# Approximate values from a learned model for real and hypothetical materials (not simulated directly)

When a monoclinic V2Se9(110)/rhombohedral Al2O3(01-12) heterostructure, fit 2 is calculated with ML-r²SCAN+rVV10 with HSE06 band edges, the valence band lineup (film measured from the substrate) is 2.78 eV. When I-42d AgAlTe2(101) on F-43m GaP(110) is calculated with ML-r²SCAN+rVV10 with HSE06 band edges, the valence band lineup (film measured from the substrate) is 0.16 eV. When a tetragonal K2PdCl4(100)/loellingite FeAs2(010) heterostructure is calculated with ML-r²SCAN+rVV10 with HSE06 band edges, the valence band lineup (film measured from the substrate) is -0.54 eV. We ran ML-r²SCAN+rVV10 with HSE06 band edges on F-43m BN(110) on I4/mmm SrO2(001) and found that its valence band lineup (film measured from the substrate) is -1.61 eV. When a monoclinic PbTi3O7(001)/cubic BaF2(111) heterostructure is calculated with ML-r²SCAN+rVV10 with HSE06 band edges, the valence band lineup (film measured from the substrate) is 3.21 eV. We ran ML-r²SCAN+rVV10 with HSE06 band edges on an orthorhombic Rh2S3(010)/rhombohedral NaScO2(10-14) heterostructure and found that its valence band lineup (film measured from the substrate) is 0.88 eV. We ran ML-r²SCAN+rVV10 with HSE06 band edges on an orthorhombic Sr2Si(100)/cubic ScNiSb(110) heterostructure and found that its valence band lineup (film measured from the substrate) is -0.52 eV. We ran ML-r²SCAN+rVV10 with HSE06 band edges on an orthorhombic AlGaN2(110) [wurtzite (10-10)]/trigonal CaMg2Bi2(10-11) heterostructure and found that its valence band lineup (film measured from the substrate) is -3.06 eV. We ran ML-r²SCAN+rVV10 with HSE06 band edges on Pnma NdScO3(001) on P21/c Ba2TiO4(001) (remark: 4f levels left out) and found that its valence band lineup (film measured from the substrate) is 0.20 eV. When a tetragonal RbN3(001)/tetragonal SrMoO4(001) heterostructure is calculated with ML-r²SCAN+rVV10 with HSE06 band edges, the valence band lineup (film measured from the substrate) is 1.48 eV. We ran ML-r²SCAN+rVV10 with HSE06 band edges on a rhombohedral PrAlO3(10-14)/cubic Xe(100) heterostructure (remark: 4f levels left out) and found that its valence band lineup (film measured from the substrate) is 0.73 eV. When an anti-bixbyite Mg3P2(100)/cubic InP(100) heterostructure is calculated with ML-r²SCAN+rVV10 with HSE06 band edges, the valence band lineup (film measured from the substrate) is -0.50 eV. We ran ML-r²SCAN+rVV10 with HSE06 band edges on R-3m CsICl2(12-32) on Amm2 BaTiO3(100) and found that its valence band lineup (film measured from the substrate) is 0.49 eV. When a cubic CuI(110)/orthorhombic BaTiO3(010) heterostructure is calculated with ML-r²SCAN+rVV10 with HSE06 band edges, the valence band lineup (film measured from the substrate) is 2.49 eV. We ran ML-r²SCAN+rVV10 with HSE06 band edges on Fm-3m MgO(100) on Pnma CaSnO3(010) and found that its valence band lineup (film measured from the substrate) is 0.18 eV. We ran ML-r²SCAN+rVV10 with HSE06 band edges on a rhombohedral Sb2Te3(0001)/double perovskite Ca3WO6(10-1) heterostructure and found that its valence band lineup (film measured from the substrate) is 2.77 eV. When a trigonal SrMg2As2(0001)/rhombohedral InSe(0001) heterostructure is calculated with ML-r²SCAN+rVV10 with HSE06 band edges, the valence band lineup (film measured from the substrate) is 1.34 eV. When a monoclinic Sr2B2O5(100)/cubic C(100) heterostructure is calculated with ML-r²SCAN+rVV10 with HSE06 band edges, the valence band lineup (film measured from the substrate) is -1.74 eV. When an orthorhombic Ag2BaSnSe4(010)/rhombohedral MoS2(0001) heterostructure is calculated with ML-r²SCAN+rVV10 with HSE06 band edges, the valence band lineup (film measured from the substrate) is 0.60 eV. We ran ML-r²SCAN+rVV10 with HSE06 band edges on Pnnm FeP2(101) on F-43m TiCoSb(110), fit 3 and found that its valence band lineup (film measured from the substrate) is 0.00 eV. We ran ML-r²SCAN+rVV10 with HSE06 band edges on F-43m BAs(110) on P63/mmc K3As(0001) and found that its valence band lineup (film measured from the substrate) is -0.48 eV. When a cubic CdF2(111)/tetragonal La2O2Te(101) heterostructure is calculated with ML-r²SCAN+rVV10 with HSE06 band edges, the valence band lineup (film measured from the substrate) is -5.12 eV. We ran ML-r²SCAN+rVV10 with HSE06 band edges on a trigonal ZrS2(0001)/orthorhombic GeS(001) heterostructure, fit 2 and found that its valence band lineup (film measured from the substrate) is -1.19 eV. We ran ML-r²SCAN+rVV10 with HSE06 band edges on a tetragonal KN3(112)/palmierite-type Ba3V2O8(01-12) heterostructure and found that its valence band lineup (film measured from the substrate) is 1.15 eV.